crystal & space group & theory & result \\
\hline
LaSnBr$_5$ & C2/c, #15 & ML-r2SCAN & estimated hydrostatic deformation potential of the lowest direct gap (dE/d ln V) 0.9 eV \\
Ti$_2$SnSe$_6$ & P$\bar{3}$1m, #162 & ML-PBEsol & Young's modulus (Y) 47 GPa \\